Estimated by a model fitted to DFT

Formula & Functional & Work of separation [J/m²] \\
\hline
Cmc2$_{1}$ Sr$_{2}$Nb$_{2}$O$_{7}$(010)/F$\bar{4}$3m GaAs(100) & surrogate r2SCAN+rVV10 & 0.7 \\